These calculated values have been blurred a little, so none is exact

When a F atom occupying an O site in alpha-Al2O3 (space group R-3c) is calculated with approximate HSE06, the position of the +1/-1 level above the VBM is 7.4 eV.
We ran approximate HSE06 on a single Hf atom replacing Al in the first coordination shell of O at a site normally held by N in 2H-AlN and found that its energy of the -1/-2 transition above the valence band top is 5.06 eV.
When a vacancy of O next to a vacancy of O in HfSiO4 (space group I41/amd) is calculated with approximate HSE06, the thermodynamic charge transition level (-3/-4) from the valence band is 6.57 eV.
We ran approximate HSE06 on Si substituting for N in the first coordination shell of Mg substituting for Si in β-Si3N4 and found that its thermodynamic charge transition level (-2/-3) from the valence band is 4.46 eV.
We ran approximate HSE06 on La on Hf's site next to Si on Hf's site in monoclinic HfO2 (space group P21/c) and found that its ε(0/-1) referenced to the valence band edge is 1.03 eV.
When one H atom in an interstitial position adjacent to a single Sr atom replacing Hf in HfZrO4 (space group Pc) (an ordered alloy) is calculated with approximate HSE06, the -1/-3 ionization level above the VBM is 3.98 eV.
We ran approximate HSE06 on a complex of a C_P substitution and a C_P substitution in zinc-blende InP (space group F-43m) (remark: at or just beyond a band edge in HSE06) and found that its transition level above valence band (+4/+2) is 0.41 eV.
When Ga on As's site next to O on As's site in zinc-blende GaAs is calculated with approximate HSE06, the position of the 0/-1 level above the VBM is 0.17 eV.
When N substituting for O beside substitutional Hf on the Ga sublattice in monoclinic Ga2O3 is calculated with approximate HSE06, the +3/+2 ionization level above the VBM is 1.02 eV.
We ran approximate HSE06 on Si substituting for Zr in monoclinic ZrO2 and found that its 0/-1 charge-state transition energy above the VBM is 4.92 eV.
We ran approximate HSE06 on Zn in place of one Si atom next to a F interstitial in Si-I and found that its thermodynamic charge transition level (0/-1) from the valence band is 0.67 eV.